NiAu2 (Pnma, orthorhombic) / ML-DFT (r2SCAN) / mean interband ε2 from 800 to 2500 nm 45.2
Y4Al2Cu9Ni6Mo2 (P4/nmm) / ML-DFT (r2SCAN) / mean interband ε2 from 800 to 2500 nm 47.6